Estimated by a model fitted to DFT

Vacancy-mediated tellurium diffusion on the fluorine sublattice in fluorite-type CaF2 (Fm-3m) (q=0) was studied in ML-estimated hybrid DFT (HSE06), where its migration barrier equals 2.42 eV.